Surrogate-model predictions

I41md NbP(001) on Pa-3 PdSb2(100); ML-predicted r2SCAN+rVV10; separation work: 2.99 J/m2
Pm-3m LiTl(110) on Fm-3m NaH(100); ML-predicted r2SCAN+rVV10 (remark: this method failed a lab check: work of separation); separation work: 0.45 J/m2